## RaMo2(PO4)3 in Cc
ML-HSE06, on the structure from r2SCAN+U results
electronic permittivity: 3.3

## K2TaSe2 in R3m, (0001) facet
ML-r2SCAN+rVV10 results
surface energy: 0.3 J/m²

## Sc3Zn6Cr2Rh11O30 in P6_3/m
ML-r2SCAN+U and HSE06 results
static dielectric constant: 12

## Cs3NaGaSb2F13 in Pbca
ML-r2SCAN+rVV10 results
shear modulus: 13 GPa

## ZrRh3 on Si (100), with Sc segregation
ML-r2SCAN results
interface energy: -1.3 J/m²

## Mg2NbPt3Sb3 in Cc
ML-r2SCAN results
hole mass: 0.6 m_e

## Sc6Al5 in Cm
ML-r2SCAN results
bulk modulus: 74 GPa

## AlxGa1−xAs (x = 0.125)/ZnS1−xTex (x = 0.8125) heterojunction on a (110) Hg0.25Cd0.75S0.4375Se0.5625 substrate
ML-HSE06+SOC results
remark: this method failed a lab check
electron barrier from the first layer into the second: 1.0 eV